Machine-learning estimates, not calculations

compound & space group & case & theory & complex binding energy ((B$_\text{C}$–Ca$_\text{C}$)$^{×}$ from B$_\text{C}$′ + Ca$_\text{C}^{•}$, positive = bound) [eV] \\
\hline
4H-SiC & P6$_3$mc & Ca-B pair (Ca$_\text{C}$–B$_\text{C}$) & ML-predicted DFT-HSE06 & 1.17 \\